Estimated by a model fitted to DFT

| formula | space group | case | theory | remark | result |
|---|---|---|---|---|---|
| bixbyite indium sesquioxide | Ia3̄, #206 | iron dopant on an indium site neighboring a beryllium dopant on an indium site | ML-predicted HSE | shallow levels aren't counted | ε(+2/+1) − Ev 0.37 eV |
| zincblende indium monophosphide | F4̄3m, #216 | phosphorus on the indium site neighboring a carbon dopant on an indium site | ML-estimated HSE | - | complex binding energy (> 0 is attractive) for C_In⁺¹ + P_In⁰ -> (C_In-P_In)⁺¹ 0.96 eV |
| sphalerite (zinc(II) sulfide) | - | interstitial chromium neighboring a chlorine dopant on a sulfur site | ML-estimated HSE | shallow levels aren't counted | ε(+1/0) − Ev 2.75 eV |
| zircon-type hafnium(IV) silicate | - | titanium dopant on a hafnium site neighboring a scandium dopant on a silicon site | ML-HSE | shallow levels aren't counted | ε(-2/-3) − Ev 6.74 eV |
| ZnTe | F-43m | Sn on Zn's site next to Ta on Zn's site | ML-estimated HSE | - | complex binding energy (> 0 is attractive) for Sn_Zn⁰ + Ta_Zn⁺¹ -> (Sn_Zn-Ta_Zn)⁺¹ 0.22 eV |
| BN | F-43m | C on N's site next to Sr on B's site | ML-predicted HSE | shallow levels aren't counted | ε(0/-1) − Ev 2.28 eV |
| GeO2 | P42/mnm | Fe migration by the interstitial mechanism, rutile, charge 0 | estimated r²SCAN | - | migration barrier 0.39 eV |
| wurtzite zinc monoxide | P6₃mc, #186 | interstitial cobalt neighboring a boron dopant on a zinc site | ML-predicted HSE | - | complex binding energy (> 0 is attractive) for B_Zn⁺¹ + Coᵢ⁺³ -> (B_Zn-Coᵢ)⁺⁴ -0.44 eV |
| baddeleyite-type hafnium dioxide | - | interstitial vanadium neighboring a sulfur dopant on an oxygen site | ML-predicted HSE | shallow levels aren't counted | ε(+2/+1) − Ev 3.11 eV |
| diamond cubic elemental silicon | Fd3̄m, #227 | interstitial chlorine neighboring indium at a substitutional site | ML-predicted HSE | - | complex binding energy (> 0 is attractive) for neutral pair from neutral constituents 1.66 eV |
| m-zirconium oxide | - | interstitial beryllium neighboring a lanthanum dopant on a zirconium site | ML-predicted HSE | - | complex binding energy (> 0 is attractive) for La_Zr⁰ + Beᵢ⁺² -> (La_Zr-Beᵢ)⁺² 0.26 eV |
| wurtzite gallium mononitride | - | interstitial gallium neighboring a fluorine dopant on a nitrogen site | estimated HSE | shallow levels aren't counted | ε(0/-1) − Ev 3.1 eV |